Estimates from a network trained on simulations for real and hypothetical materials.

ML-r²SCAN run on cubic AgSc4S8 (F-43m, No. 216) finished: 550 nm reflectance = 19.9 %